# Machine-learning estimates for materials that may not exist (not calculations)

CoMo3N5 (No. 157) by ML-DFT (r2SCAN) → abs((N_↑ − N_↓)/(N_↑ + N_↓)) at E_F 1.3 %
Ga7AlAs8 (Cm), (010) surface, from the bulk band edges by ML-DFT (r2SCAN) → CBM depth below vacuum 4.00 eV
SrBi2O6 (No. 162) by ML-DFT (r2SCAN) → predicted min. direct gap 1.91 eV
HfH2/c-BN (110) metal-semiconductor junction by ML-r2SCAN with HSE06 band edges (remark: this method failed a lab check) → hole Schottky barrier 2.98 eV
LaCoRhSnP (No. 115) by ML-DFT (r2SCAN) → universal anisotropic index 0.259
Mg4Te3S (P-4m2), at 300 K by ML-r2SCAN+rVV10 → coherences' conductivity κ_C as a percentage of total lattice thermal conductivity 1.0
CdSe (P63mc) by ML-r2SCAN+rVV10 and r2SCAN → polaronic hole mass 1.03 mₑ
RuSb2 (010) with a Cs2O (0001) overlayer by ML-r2SCAN+rVV10 → minimum distance across the interface d_min 3.71 Å
FeLaMnTaO6 (No. 4) by ML-r2SCAN+U → magnetization 0.002 T
K3Rb2HgSb3 (No. 12) by ML-r2SCAN shifted to the HSE06 gap+SOC → n(0) 2.81
Ba2PtGe (No. 11) by ML-DFT (r2SCAN) → average sound velocity 1.51 km/s
Cd2ZrPuO6 (R3) by ML-r2SCAN+U → energy separation to the next valence band of the same spin 0.042 eV